Crystal & Space group & System & Method & Result \\
\hline
intermetallic LaAu$_3$Ga$_2$ & #12 & - & ML-r2SCAN & minimum unscreened plasma frequency 2.84 eV \\
iridium nickel germanide (Ir$_2$NiGe) & #194 & - & ML-r2SCAN & resistivity × MFP, worst axis 16.8 ×10⁻¹⁶ Ω m² \\
SrBeNiF4 & P213 & - & ML-r2SCAN & maximum longitudinal piezoelectric voltage coefficient 53 mV m/N \\
Lu2TlPo2Se2S2 & Imm2 & - & ML-r2SCAN+SOC & spin splitting ΔE$_{VB}$ 27.63 meV \\
magnesium sodium arsenide (MgNaAs) & #62 & - & ML-r2SCAN+rVV10 & density 3.11 g/cm3 \\
barium platinum sulfide (Ba$_3$PtS$_2$) & #71 & - & ML-r2SCAN and r2SCAN+rVV10 & electronic zero-frequency reflectivity R(0) 0.167 \\
Ac3Ga3FeSe10 & Pmm2 & - & ML-r2SCAN and HSE06 & energy harvesting figure of merit in the optimum orientation 0.96 GPa \\
magnesium zinc palladium oxide (Mg$_4$Zn$_{11}$PdO$_{16}$) & #14 & - & ML-r2SCAN shifted to the HSE06 gap & static electronic birefringence 0.065 \\
CaZn$_4$Se$_4$S & #44 & - & ML-r2SCAN & energy harvesting figure of merit in the optimum orientation 0.80 GPa \\
Li$_3$N (10$\bar{1}$0) (P6/mmm) grown on CuAlSe$_2$ (110) (I$\bar{4}$2d) & - & - & ML-r2SCAN+rVV10 & interfacial dipole energy -2.07 eV \\
intermetallic MgIrPd$_6$ & #187 & - & ML-r2SCAN & characteristic Debye temperature Θ 292 K \\
Ag$_3$TaTe$_3$Po & #160 & - & ML-r2SCAN+rVV10 and r2SCAN & elastic constant C$_{44}$ 10.1 GPa \\
intermetallic BaSrZn$_2$ & #25 & - & ML-r2SCAN & wavelength of the dip in R(λ) 451 nm \\
intermetallic Sc$_3$IrGa$_2$ & #123 & - & ML-r2SCAN & incompressibility K 106 GPa \\
BaRh5Si3 & Cmcm & - & ML-r2SCAN & largest principal value of ω$_p$ 3.08 eV \\
Sc4OSe2 & Cmcm & - & ML-r2SCAN & volume-normalised absorption cross-section of a small spherical particle in water over 700–1350 nm 7.07 μm²/μm³ \\
intermetallic CuNi$_8$ & #139 & - & ML-r2SCAN & imaginary dielectric function ε$_2$(633 nm) 20.6 \\
intermetallic Nb$_3$CrCo$_2$ & #42 & - & ML-r2SCAN & plasmonic FOM (−Re ε/Im ε) at 633 nm 0.06 \\
BaRuTeSe$_6$ & #1 & calculated at 300 K & ML-r2SCAN & heat-capacity-weighted anharmonic phonon linewidth as a percentage of frequency 2.31 \\
CoGaP$_2$O$_7$ & #5 & calculated at 300 K & ML-r2SCAN+U & κ$_{lat}$ 2.14 W/m·K \\
Cs$_3$HoSb$_2$O$_6$ & #1 & - & ML-r2SCAN & mean atomic volume 23.4 Å^3/atom \\
strontium nickel tin arsenide (SrNiSn$_2$As$_2$) & #99 & - & ML-HSE06 & predicted fundamental gap including spin–orbit effects 0.00 eV \\
SrIrCuZn & R3m & - & ML-r2SCAN & imaginary dielectric function ε$_2$(633 nm) 14.2 \\
intermetallic Nb$_5$W$_4$Y & #129 & - & ML-r2SCAN & incompressibility K 172 GPa \\